Estimated by a model fitted to DFT

Formula & Symmetry & Case & Functional & Remark & Result \\
\hline
tetragonal zirconium oxide & - & Mo interstitial migration, net charge +6 & ML-hybrid DFT (HSE06) & - & migration barrier 2.54 eV \\
aluminum nitride (AlN) & - & $\mathrm{Ge_{Al}}$–$\mathrm{As_{Al}}$ & ML-estimated hybrid DFT (HSE06) & - & binding energy (positive if they attract) (between neutral defects) 0.84 eV \\
zinc-blende GaAs & F-43m & Cu on Ga's site next to Mg on Ga's site & ML-hybrid DFT (HSE06) & - & binding energy (positive if they attract) (Cu_Ga(-1) + Mg_Ga(-1) → Cu_Ga–Mg_Ga(-2)) -0.18 eV \\
beta-Ga2O3 & C2/m & Cl on O's site next to interstitial Cu & ML-estimated hybrid DFT (HSE06) & - & binding energy (positive if they attract) (Cl_O(+1) + Cu_i(+1) → Cl_O–Cu_i(+2)) -0.23 eV \\
aluminum arsenide (AlAs) & - & $\mathrm{Cl_{i}}$–$\mathrm{B_{Al}}$ & estimated hybrid DFT (HSE06) & - & binding energy (positive if they attract) (B_Al(0) + Cl_i(-1) → B_Al–Cl_i(-1)) 0.42 eV \\
HZO (HfZrO$_4$) & Pc, #7 & $\mathrm{Sb_{Hf}}$–$\mathrm{P_{Zr}}$, chemically ordered alloy & ML-estimated hybrid DFT (HSE06) & shallow levels aren't counted & transition level above valence band (0/-2) 4.46 eV \\
zinc(II) oxide (ZnO) & - & $\mathrm{Re_{Zn}}$–$\mathrm{Mo_{Zn}}$ & ML-hybrid DFT (HSE06) & shallow levels aren't counted & transition level below conduction band (+3/+2) 1.03 eV \\
ceria (cerium(IV) oxide) & - & $\mathrm{Vac_{O}}$–$\mathrm{Mg_{Ce}}$ & ML-estimated hybrid DFT (HSE06) & shallow levels aren't counted & transition level above valence band (0/-1) 3.19 eV \\
gallium antimonide (GaSb) & - & $\mathrm{Si_{Sb}}$–$\mathrm{C_{Sb}}$ & estimated hybrid DFT (HSE06) & - & binding energy (positive if they attract) (between neutral defects) -0.32 eV \\
monoclinic hafnium dioxide & - & $\mathrm{Na_{i}}$–$\mathrm{Ba_{Hf}}$ & ML-hybrid DFT (HSE06) & - & binding energy (positive if they attract) (Ba_Hf(-2) + Na_i(+1) → Ba_Hf–Na_i(-1)) 0.72 eV \\
cubic calcium fluoride & - & $\mathrm{Li_{i}}$–$\mathrm{Nb_{Ca}}$ & ML-hybrid DFT (HSE06) & shallow levels aren't counted & transition level above valence band (-1/-2) 9.25 eV \\
bixbyite scandium(III) oxide & - & Mn interstitial migration, doubly positive & ML-estimated hybrid DFT (HSE06) & - & migration barrier 1.1 eV \\
4H-silicon carbide & P6$_3$mc, #186 & $\mathrm{Vac_{Si}}$–$\mathrm{Au_{Si}}$ & ML-estimated hybrid DFT (HSE06) & - & binding energy (positive if they attract) (Au_Si(-2) + v_Si(-2) → Au_Si–v_Si(-4)) -0.77 eV \\
alpha-quartz germanium oxide & - & $\mathrm{N_{O}}$–$\mathrm{Cd_{Ge}}$ & estimated hybrid DFT (HSE06) & shallow levels aren't counted & transition level above valence band (+1/0) 2.2 eV \\
tetragonal stannous oxide & - & Mo interstitial migration, singly positive & ML-predicted hybrid DFT (HSE06) & - & migration barrier 1.06 eV \\
α-quartz silicon dioxide & P3$_2$21, #154 & $\mathrm{O_{i}}$–$\mathrm{Re_{Si}}$ & ML-predicted hybrid DFT (HSE06) & shallow levels aren't counted & transition level above valence band (+3/+2) 0.05 eV \\